ML estimates for known or invented materials:

a-P0.72Sr0.15Y0.13O2.145 | ML-r2SCAN+rVV10 (remark: a learned potential made the glass) | gravimetric density: 3.2 g/cc
Ag2V4O11 (space group C2/m), Si on V's site | ML-r2SCAN with HSE06 band edges (remark: further charges may be stable) | acceptor level (0/-) above E_v: 0.8 eV